ML-HSE gives monoclinic Ni(BF4)F2 [C2/m] an estimated E_gap of 2.68 eV.

ML-GW (G₀W₀@r2SCAN) gives orthorhombic barium gallate [P2_12_12] an estimated E_gap of 5.70 eV.

ML-HSE gives monoclinic CsCo5O8 [C2/m] an estimated E_gap of 3.19 eV.

ML-HSE gives triclinic CeBiHf10S24 [P1] an estimated E_gap of 0.88 eV.

ML-HSE gives monoclinic C11H8I2N4 [Cc] an estimated E_gap of 3.13 eV.

ML-HSE predicts that monoclinic ordered ThCd0.5Zn0.5AsN [Cm] has an estimated E_gap of 1.42 eV.

ML-HSE predicts that Ba3BiAs4 [Immm] has an estimated E_gap of 0.00 eV.

ML-PBE0 gives monoclinic Mg5Np3B6O10 [C2/m] an estimated E_gap of 1.06 eV.

ML-HSE gives orthorhombic CuMg [Imma] an estimated E_gap of 0.00 eV.

ML-HSE predicts that triclinic Cs23Mo12O35 [P1] has an estimated E_gap of 1.45 eV.

ML-HSE gives tetragonal Mg5Al6Cu18Pt4 [P4/mmm] an estimated E_gap of 0.00 eV.

ML-HSE gives tetragonal V3InTe2Se6 [P4/mmm] an estimated E_gap of 0.00 eV.

ML-HSE06+D3 gives orthorhombic TlBi2Al5O12 [Pnma] an estimated E_gap of 3.27 eV.

ML-HSE gives orthorhombic LuCrN4 [Pbam] an estimated E_gap of 0.14 eV.

ML-HSE predicts that H4NaAg3F12 [P1] has an estimated E_gap of 1.86 eV.

ML-HSE predicts that monoclinic BiSnF5 [C2] has an estimated E_gap of 4.46 eV.

ML-DD-r2SCANH with spin-orbit coupling gives SrNd2Ga2O7 [R-3] (remark: 4f levels left out) an estimated E_gap of 6.40 eV.

ML-HSE predicts that Fr2Rb3In5O10 [P-4m2] has an estimated E_gap of 2.74 eV.

ML-HSE gives LaAuS2 [P21/m] an estimated E_gap of 1.90 eV.

ML-HSE gives monoclinic AlCuZn2In2Si6S6 [C2/m] an estimated E_gap of 1.15 eV.

ML-G0W0 with spin-orbit coupling predicts that CsRbNaAuGe3Sn [Pmn21] has an estimated E_gap of 1.37 eV.

ML-G0W0 with spin-orbit coupling predicts that Sr3Al3N5 [P-1] has an estimated E_gap of 3.74 eV.

ML-HSE06 with spin-orbit coupling gives orthorhombic sodium metasilicate [Pnma] an estimated E_gap of 5.82 eV.

ML-HSE gives orthorhombic AlW3Te6 [Imm2] an estimated E_gap of 1.06 eV.

ML-HSE predicts that Tl2ReO3F3 [P3m1] has an estimated E_gap of 4.07 eV.

ML-HSE predicts that triclinic BaBr2F7 [P1] has an estimated E_gap of 3.69 eV.

ML-HSE06+D3 predicts that hexagonal Ca3OsAu8 [P6_3mc] has an estimated E_gap of 0.00 eV.

ML-HSE gives monoclinic SrS3O10 [P2_1/c] an estimated E_gap of 7.32 eV.

ML-HSE predicts that monoclinic NaMgBr3 [P2_1/m] has an estimated E_gap of 5.27 eV.

ML-HSE gives triclinic Tl2PtAs4Se8 [P-1] an estimated E_gap of 1.49 eV.

ML-G0W0 with spin-orbit coupling predicts that monoclinic Mg3Ga8FePS14 [P2_1] has an estimated E_gap of 2.04 eV.

ML-HSE gives cubic Ba2AgBiSn6 [Fm-3m] an estimated E_gap of 0.00 eV.